Estimates, from a fitted model

Columns: ML-estimated Poisson's ratio; ML-estimated volume per atom [Å³/atom]; ML-estimated enthalpy of formation [eV/atom]
As6CH3Sb: 0.26, 19.3, 0.14
ClPd: 0.35, 20, -0.47
TaHo₂LaO₇: 0.26, 13.7, -3.73
Zr2Mo3C2O3: 0.29, 12.0, -1.54
NaCl₀.₉₅Br₀.₀₅: 0.26, 23, -2.12
Cu₄MnYb: 0.30, 15.1, -0.13
CaNa₃Cl₅: 0.28, 25, -2.34
Ti3Si0.77Ge0.23C2: 0.20, 12.0, -0.89
CdTiNi2As2: 0.32, 15.7, -0.51
Ti₃Si₀.₂₅Ge₀.₇₅C₂: 0.20, 12.2, -0.90
LaNb7Co3O22: 0.31, 11.7, -2.68
Ag2Se0.78S0.22 (P212121): 0.40, 19.9, -0.13
B4Sb (R-3m): 0.16, 11.2, -0.02
Pb₂NiAl₄SO₁₂: 0.28, 13.7, -2.39
Nb₄TiCP₄: 0.25, 14.6, -1.05